Neural-network predictions for known or invented materials (not first-principles results):

Task: estimate the ML-r2SCAN meta-GGA result for a film of RhBi on N-terminated diamond (110).
Answer: interface energy 5.1 J/m²

Task: estimate the ML model of a dielectric-dependent hybrid + SOC result for the junction between LaAl0.5Sc0.5O3 and BaSnO3, coherently strained to (001)-oriented K0.5Na0.5TaO3 (remark: this method failed a lab check).
Answer: hole barrier from the first layer into the second 0.6 eV

Q: What does ML-r2SCAN meta-GGA give for F1 Mn1 P1 Sr1(101) [P4/nmm]?
A: The ionization energy is 3.8 eV.

Q: What does ML-r2SCAN meta-GGA give for As2 B1 Li2 Ru2 [I4/mmm]?
A: The phonon-limited resistivity at 300 K is 26 μΩ cm.

Task: estimate the ML-r2SCAN meta-GGA result for Al1 Ga1 In2 Sr1 [Amm2].
Answer: plasma frequency 4.5 eV

Task: estimate the ML model of the study of adsorption in HSE06+D4 (starting from r2SCAN+rVV10's structures) result for the (40-41) surface of TaTi9VGe11 [P-6m2].
Answer: adsorption energy of O by HSE06+D4 -1.9 eV

Task: estimate the ML-r2SCAN and r2SCAN+rVV10 result for Cu1 In1 Sr1 Te3 [P2_1/m].
Answer: electronic permittivity 10

Task: estimate the ML-r2SCAN+rVV10 result for Na8(O2)(OH)6 [R-3].
Answer: mean electron effective mass 0.6 m_e